Estimates, from a fitted model

Columns: ML-estimated lattice constant c [Å]; ML-estimated Vickers hardness [GPa]
P63/mmc Mn3Ga9Si: 5.9, 5.0
P63/mmc Mg0.15Cd0.85: 6.1, 0.85
rhombohedral NiRe2Ca4O12 (R-3m): 18.0, 8.0
tetragonal SrB2Co2C (I4/mmm): 10.3, 11.1
R-3 Li3Ca0.2Ba0.8MnN3: 11.6, 4.80
I4/mmm Ca3Yb2O5H2: 13.3, 5.9
rhombohedral Pt2Rb3O6 (R-3): 10.5, 3.59
rhombohedral Co12SrB6 (R-3m): 11.0, 14.8
P4/nmm Tb0.99Er0.01CuAs2: 9.9, 3.15
trigonal B2AsO4F (P3_2): 7.0, 5.6
tetragonal Ba2NF (I4_1/amd): 13.8, 2.95
tetragonal FeNb2GeSi2 (I-42d): 5.4, 12.1
rhombohedral FeLiK2F6 (R-3m): 15.6, 2.26
trigonal MgZn2N2 (P-3m1): 5.6, 6.4
tetragonal RhYC2 (P4_3): 7.9, 8.7
tetragonal Tl2AuCe (P4/nmm): 5.7, 1.66